The standard ML-estimated band gap of Ba2HoGaTe5 is 1.02 eV. The standard ML-estimated band gap of Ag3Ba12Hf2In3O22 is 3.28 eV. The standard ML-estimated band gap of Ti0.97Si0.03Se2 is 0.22 eV. The standard ML-estimated band gap of CsHf1.8W0.2O6 is 4.36 eV.